Estimated by a model fitted to DFT

HfO2 in Pca21, Lu on Hf's site next to Mg on Hf's site by ML-DFT-HSE06 => binding energy Eb for (Lu_Hf-Mg_Hf) (q = +1) formed from Lu_Hf (q = 0) + Mg_Hf (q = +1) (isolated defects minus complex) 0.91 eV